Surrogate-model predictions for real and hypothetical materials

monolayer WSSe (S side down) on PdTe2 by ML-r2SCAN+rVV10 => work of adhesion W_adh for rigid separation 0.28 J/m2